# Machine-learning estimates for possibly hypothetical materials (not first-principles results)

AgNdO2 in R-3m, (0001) surface by ML-DFT (r2SCAN) (remark: 4f levels left out) => ionization energy 4.56 eV
Mn3Zr3LiCsO11 in P-1, (100) surface by ML-r2SCAN+U+rVV10 => ionization energy 3.15 eV